crystal  space group  functional  predicted energy band gap [eV]
Ba$_2$MnSe$_5$Sn  Cmc2$_1$  ML-r²SCAN+rVV10  0.08